# Approximate values from a learned model for possibly hypothetical materials

According to ML-r2SCAN, orthorhombic ZrIr5 [Cmmm, No. 65] has an absorption cross section per unit volume of a small sphere in water from 700 to 1350 nm of 3.10 μm²/μm³.
According to ML-r²SCAN and r²SCAN+rVV10, monoclinic lead iodate (Pb(IO3)2) [P21, No. 4] has an ω_LO,max of 813 cm-1.
According to ML-r²SCAN+rVV10, B0.61Si0.3Ge0.09O1.7 glass (remark: a learned potential made the glass) has an avg. CN of cations of 3.41.
According to ML-r²SCAN + SOC, rhombohedral LuTlZn2Co2O8 [R-3, No. 148] has a r2SCAN-calculated gap including spin-orbit effects of 1.12 eV.